Rough figures, taken from calculations and perturbed at random.

Applied to a ZnS0.25Se0.4375Te0.3125/ZnS0.375Se0.3125Te0.3125 heterostructure, coherently strained to (001)-oriented GaAs, approximate HSE06+SOC gives the valence band offset ΔE_v (positive if lower in ZnS0.375Se0.3125Te0.3125) as about 0.2 eV.
In the case of a KTaxNb1−xO3 (x = 0.5)/SrxCa1−xSnO3 (x = 0.5) heterostructure, coherently strained to (001)-oriented SrTiO3, the valence band offset ΔE_v (positive if lower in Sr0.5Ca0.5SnO3) from approximate dielectric-dependent hybrid+SOC is 0.38 eV.
At the approximate HSE06+SOC level, the valence band offset ΔE_v (positive if lower in Si0.75Ge0.25) for a Si1−xGex (x = 0.71875)/Si1−xGex (x = 0.25) heterostructure, coherently strained to (001)-oriented Si0.25Ge0.75 is about 0.5 eV.
At the approximate HSE06+SOC level, the valence band offset ΔE_v (positive if lower in GaAs) for Al0.875Ga0.125As0.625P0.375/GaAs on GaAs(110) is -0.5 eV.
The short answer is that the approximate HSE06+SOC valence band offset ΔE_v (positive if lower in MgS) for a HgxMg1−xS (x = 0.125)/MgS heterostructure, coherently strained to (001)-oriented GaAs is about 0.5 eV.
Using approximate dielectric-dependent hybrid+SOC, we find that the valence band offset ΔE_v (positive if lower in SrZr0.5Hf0.5O3) for a KNbO3/SrZrxHf1−xO3 (x = 0.5) heterostructure, coherently strained to (001)-oriented NdScO3 is 0.82 eV.
